crystal  symmetry  system  method  result
Ba2LuPaO6  Fm-3m  temperature: 300  ML-DFT (r2SCAN)  average LTC at room temperature excluding isotope scattering, from r2SCAN Boltzmann transport calculations 3 W m-1 K-1
NaMgBeF5  C2/c  temp. 300 K  ML-DFT (r2SCAN)  lattice thermal conductivity κ_pure of isotopically pure material 2.5 W m-1 K-1
Ca3ScAlSb4  P-43n  -  ML-DFT (r2SCAN)  average LTC at room temperature excluding isotope scattering, from r2SCAN Boltzmann transport calculations 1.8 W m-1 K-1
Na2MnU3O11  R-3c  temp. 300 K  ML-r2SCAN+U  lattice thermal conductivity κ_pure of isotopically pure material 2.1 W m-1 K-1
DyYB4Rh2O12  R-3  temperature: 300  ML-DFT (r2SCAN)  average LTC at room temperature excluding isotope scattering, from r2SCAN Boltzmann transport calculations 8 W m-1 K-1
Sc2InSe4  C2/m  temperature: 300  ML-r2SCAN+rVV10  average LTC at room temperature excluding isotope scattering, from r2SCAN Boltzmann transport calculations 1.4 W m-1 K-1
InSbS4  P-1  temperature: 300  ML-r2SCAN+rVV10  average LTC at room temperature excluding isotope scattering, from r2SCAN Boltzmann transport calculations 2.4 W m-1 K-1
zinc tin phosphide  I-42d  temp. 300 K  ML-r2SCAN+rVV10  lattice thermal conductivity κ_pure of isotopically pure material 45 W m-1 K-1
Sc2Ag2SeS3  Cm  temp. 300 K  ML-DFT (r2SCAN)  lattice thermal conductivity κ_pure of isotopically pure material 1.1 W m-1 K-1
Tl2Pt3SnS6  P-3m1  -  ML-DFT (r2SCAN)  average LTC at room temperature excluding isotope scattering, from r2SCAN Boltzmann transport calculations 1.7 W m-1 K-1
Ca2AlGaH10  C2/c  temp. 300 K  ML-DFT (r2SCAN)  lattice thermal conductivity κ_pure of isotopically pure material 2.9 W m-1 K-1
ScZnBi6PdO13  P31m  at 300 K  ML-DFT (r2SCAN)  lattice thermal conductivity κ_pure of isotopically pure material 1.7 W m-1 K-1
Ga2Si2O7  P-1  temp. 300 K  ML-DFT (r2SCAN)  lattice thermal conductivity κ_pure of isotopically pure material 13 W m-1 K-1
SrGa9ZrO15(BO3)  P63/m  -  ML-DFT (r2SCAN)  average LTC at room temperature excluding isotope scattering, from r2SCAN Boltzmann transport calculations 3 W m-1 K-1
Cd3SeTe2  Cc  -  ML-DFT (r2SCAN)  average LTC at room temperature excluding isotope scattering, from r2SCAN Boltzmann transport calculations 4 W m-1 K-1
Al7In14Ga3Sb24  F-43m  at 300 K  ML-r2SCAN+rVV10  lattice thermal conductivity κ_pure of isotopically pure material 11 W m-1 K-1
Li3V6S3O26  Cmm2  temperature: 300  ML-r2SCAN+rVV10  average LTC at room temperature excluding isotope scattering, from r2SCAN Boltzmann transport calculations 1.6 W m-1 K-1
RaSrAg4O8  Cmmm  temperature: 300  ML-DFT (r2SCAN)  average LTC at room temperature excluding isotope scattering, from r2SCAN Boltzmann transport calculations 8 W m-1 K-1
LiVO2(TeO3)  P212121  temp. 300 K  ML-DFT (r2SCAN)  lattice thermal conductivity κ_pure of isotopically pure material 1.5 W m-1 K-1
BaP10  Cmc21  -  ML-r2SCAN+rVV10  average LTC at room temperature excluding isotope scattering, from r2SCAN Boltzmann transport calculations 2.5 W m-1 K-1
lanthanum oxide  Cmcm  temperature: 300  ML-DFT (r2SCAN)  average LTC at room temperature excluding isotope scattering, from r2SCAN Boltzmann transport calculations 2.9 W m-1 K-1
Li2Hg3Ge3P4S4  P-4  temperature: 300  ML-DFT (r2SCAN)  average LTC at room temperature excluding isotope scattering, from r2SCAN Boltzmann transport calculations 1.2 W m-1 K-1
niobium tetrachloride  C2/m  temp. 300 K  ML-r2SCAN+rVV10  lattice thermal conductivity κ_pure of isotopically pure material 2.8 W m-1 K-1
Rb3SiTe3  C2/m  temperature: 300  ML-r2SCAN+rVV10  average LTC at room temperature excluding isotope scattering, from r2SCAN Boltzmann transport calculations 0.4 W m-1 K-1
GeAs4S8  F-43m  at 300 K  ML-r2SCAN+rVV10  lattice thermal conductivity κ_pure of isotopically pure material 1.3 W m-1 K-1
Rb4Sr3Ag2Cl12  Immm  temp. 300 K  ML-r2SCAN+rVV10  lattice thermal conductivity κ_pure of isotopically pure material 0.4 W m-1 K-1
sodium lanthanum oxide  R-3m  temperature: 300  ML-DFT (r2SCAN)  average LTC at room temperature excluding isotope scattering, from r2SCAN Boltzmann transport calculations 4 W m-1 K-1
Rb2NaBP2  C2/m  temp. 300 K  ML-r2SCAN+rVV10  lattice thermal conductivity κ_pure of isotopically pure material 0.8 W m-1 K-1
bismuth niobate  Pnna  -  ML-r2SCAN+rVV10  average LTC at room temperature excluding isotope scattering, from r2SCAN Boltzmann transport calculations 2.8 W m-1 K-1
Ag2OsCl4F3  Fdd2  temp. 300 K  ML-DFT (r2SCAN)  lattice thermal conductivity κ_pure of isotopically pure material 0.4 W m-1 K-1
AgIrTeO6  P1  -  ML-DFT (r2SCAN)  average LTC at room temperature excluding isotope scattering, from r2SCAN Boltzmann transport calculations 6 W m-1 K-1
MgZnS2  I-42d  temperature: 300  ML-DFT (r2SCAN)  average LTC at room temperature excluding isotope scattering, from r2SCAN Boltzmann transport calculations 16 W m-1 K-1